Neither calculated nor measured, every value below is a machine-learned model's estimate of what the named method would find. Some random noise has been added.

The entry for Al at an interstitial site and B on the Al sublattice on neighbouring sites in wurtzite AlN records the surrogate HSE06 complex binding energy (sum of the two neutral formation energies minus that of the neutral pair) as about 2.44 eV.
If you need the pairing energy (isolated neutral defects minus neutral pair, positive if bound) for fluorite CaF2 containing one C atom in an interstitial position and the Cu_i defect as nearest neighbours, surrogate HSE06 gives 5.4 eV.
Surrogate HSE06 | the nearest-neighbour configuration of Zn occupying one B site and As on the B sublattice in BN (F-43m) | neutral complex binding energy | 4.66 eV
With surrogate HSE06, the pair stabilization energy (energy saved by combining two neutral defects into a neutral complex) for the H_S substitutional defect adjacent to Mo on the W sublattice in bulk 2H-WS2 is 1.1 eV.
Evaluating the pairwise binding energy for the product of the Cl interstitial falling into the Al vacancy in θ-Al2O3 (remark: all defects neutral) with surrogate HSE06 gives about 6.4 eV.
When interstitial Ru and interstitial C in adjacent positions in the bixbyite In2O3 lattice is treated with surrogate HSE06, the pair stabilization energy (energy saved by combining two neutral defects into a neutral complex) is 1.5 eV.
Result for the 1NN complex of a single Cu interstitial with P occupying one O site in MgO, surrogate HSE06 level, binding energy (separated minus paired, all defects neutral): about 5.41 eV.
The value we adopt for the surrogate HSE06 pair binding strength (energy by which the neutral pair lies below its separate neutral constituents) of a defect pair in GeO2 (P42/mnm) with a single Ni atom replacing Ge next to one F atom in an interstitial position is 1.21 eV.
The short answer is that the surrogate HSE06 binding energy (separated minus paired, all defects neutral) for the Te_O substitutional defect paired with a single Sc interstitial at nearest-neighbour distance in rutile SnO2 is 0.3 eV.
Surrogate HSE06 puts the defect binding energy (pair and separate parts all uncharged, positive means bound) for the nearest-neighbour configuration of substitutional Bi on the B site and Cu on the B sublattice in zinc-blende BAs at about 2.2 eV.
We consider a single S interstitial and Te occupying one O site on neighbouring sites in SrTiO3 (I4/mcm), for which the surrogate HSE06 binding energy (energy released when two neutral defects form a neutral pair) is 0.6 eV.
Surrogate HSE06 puts the association energy (energy released on pairing, with all species neutral) for interstitial Hf and an interstitial Al atom in adjacent positions in the β-Si3N4 lattice at 1.5 eV.
The entry for a defect pair in crystalline InGaZnO4, with Ga and Zn ordered in rows with a single Pt atom replacing Ga next to an empty In lattice site records the surrogate HSE06 pair binding energy (energy of the isolated neutral defects minus that of the neutral pair) as 0.9 eV.
